According to ML-DFT (r2SCAN), a (111)-oriented PuAg₃B surface (Pm3̄m, No. 221) has a work function φ of 3.74 eV.
According to ML-r2SCAN+rVV10, 2L-BiSe₃ (remark: this method failed a lab check) has a W_sep of 0.335 J/m2.
According to ML-r2SCAN with HSE06's shift, a-Si–Sr–Al–O–N (28.05 at.% Si, 12.98 at.% Sr, 0.84 at.% Al, 33.72 at.% O and 24.42 at.% N) (remark: a learned potential made the glass; this method failed a lab check) has a predicted Tauc band gap of 4.90 eV.
According to ML-DFT (r2SCAN), amorphous Si84Pt16 oxynitride with 27% N (remark: a learned potential made the glass) has a formation energy per atom of -2.18 eV/atom.